| Crystal | Functional | Result |
|---|---|---|
| Pb3O4 (110) [Pbam] deposited on InGaSb2 (100) [P-4m2] [zincblende (110)] | ML-r²SCAN+rVV10 with HSE06 band edges | electron barrier from InGaSb2 into Pb3O4 0.08 eV |
| Na3P (0001) [P6_3/mmc] deposited on Sb2S3 (100) [Pnma] | ML-r²SCAN+rVV10 with HSE06 band edges | electron barrier from Sb2S3 into Na3P 0.42 eV |